# ML estimates for real and hypothetical materials (not calculations)

With ML-DFT (r2SCAN), we obtain for the (116) surface plane of Ti5Hg2In (space group I4/mmm) a work function φ of 4.09 eV. Calculations on the (101) surface plane of Ni12PtGe3 (space group P4/mmm) with ML-DFT (r2SCAN) yield a work function φ of 4.63 eV. With ML-DFT (r2SCAN), we obtain for the (111) surface plane of Sc5Rh2Pt4 (space group Pbam) a work function φ of 3.69 eV. With ML-DFT (r2SCAN), we obtain for the (111) surface plane of La4Sr3Ag (space group P4/mmm) a work function φ of 2.79 eV. Calculations on the (100) surface plane of Y3Ta3Zn2N2 (space group Cmcm) with ML-DFT (r2SCAN) yield a work function φ of 3.43 eV. Calculations on the (102) surface plane of V2WRu (space group P4/mmm) with ML-DFT (r2SCAN) yield a work function φ of 4.73 eV. With ML-DFT (r2SCAN), we obtain for the (105) surface plane of TaW2Mn4B4 (space group I4/mmm) a work function φ of 4.48 eV. With ML-DFT (r2SCAN), we obtain for the (100) surface of ScAl2 (space group Cmmm) a work function φ of 3.90 eV. With ML-DFT (r2SCAN), we obtain for the (105) surface plane of HfRhPdGa (space group I-4m2) a work function φ of 4.27 eV. Calculations on the (11-22) surface plane of AgSn (space group P6_3/mmc) with ML-DFT (r2SCAN) yield a work function φ of 4.29 eV. Calculations on the (01-12) surface plane of Sr2HfN2 (space group R-3m) with ML-DFT (r2SCAN) yield a work function φ of 2.51 eV. Calculations on the (0001) surface plane of Zr6InNiSnTe4 (space group P-31m) with ML-r2SCAN+rVV10 yield a work function φ of 4.69 eV. With ML-DFT (r2SCAN), we obtain for the (100) surface plane of NiTl2 (space group I4/mcm) a work function φ of 3.68 eV. Calculations on the (001) surface of Cr4GaCo2Pt7 (space group C2/m) with ML-DFT (r2SCAN) yield a work function φ of 4.70 eV. With ML-DFT (r2SCAN), we obtain for the (210) surface plane of SrPdGe (space group P2_13) a work function φ of 3.46 eV. With ML-DFT (r2SCAN), we obtain for the (010) surface plane of WTiSn (space group Pnma) a work function φ of 4.47 eV.